These calculated values have been blurred a little, so none is exact

GaN [P63mc], Sb on interstitial sites in charge state +3, wurtzite
functional: approximate HSE06
remark: In r2SCAN another form that isn't compact lies up to 0.1 eV below the one that the barrier counts from
energy barrier for diffusion (excluding formation) (within the (0 0 1) plane): 2.08 eV

diamond cubic Si [Fd-3m], complex of Ge in place of one Si atom and a N interstitial
functional: approximate HSE06
transition level above valence band (+1/0): 0.05 eV

diamond, Ge_C-Ge_C complex
functional: approximate HSE06
binding energy at E_F = mid-gap: -2.49 eV

hexagonal La2O3 [P-3m1], N in place of one O atom paired with a H_i interstitial
functional: approximate HSE06
neutral-state association energy: 3.48 eV

CuAu-I ordered InGaAs2 [P-4m2], Zn on Ga's site next to interstitial H, an ordered alloy
functional: approximate HSE06
defect-pair binding energy for Zn_Ga(-1) + H_i(+1) → Zn_Ga–H_i(0): 0.78 eV

β-Ga2O3, interstitial Br atom, q = -1
functional: approximate r2SCAN
remark: In r2SCAN a form with the displaced host atom further from the guest, or the host further rearranged, lies up to 0.2 eV below the lowest compact form
long-range migration barrier (along [0 1 0]): 1.08 eV

zinc-blende InP, Mg on In's site next to Mg on In's site
functional: approximate HSE06
remark: the host may rearrange around Mg_In–Mg_In(0)
0/-2 level, VBM-referenced: 0.23 eV

4H-SiC [P63mc], Mg on Si's site next to vanadium (V, which isn't a vacancy) on Si's site
functional: approximate HSE06
transition level ε(0/−1) measured from the VBM: 0.92 eV

monoclinic HfO2 [P21/c], Sr_Hf-W_Hf pair
functional: approximate HSE06
distance of the -2/-3 level below the conduction band: 0.36 eV

Al2O3 [R-3c], F hopping via vacancies, corundum, on O's site, paired with a vacancy of O, charge +3
functional: approximate r2SCAN
remark: The guest and the vacancy have formal charges of one sign, so they may repel, and be kept together only by the definition
hopping barrier for long-range diffusion (in all three dimensions): 1.43 eV

Y3Al5O12 [Ia-3d], migration of interstitial Ni, garnet, charge 0
functional: approximate HSE06
migration energy (in all three dimensions): 0.48 eV

hafnon, HfSiO4, La substituting for Hf next to a single H interstitial
functional: approximate HSE06
energy released by the reaction La_Hf(0) + H_i(+1) → La_Hf–H_i(+1): 0.02 eV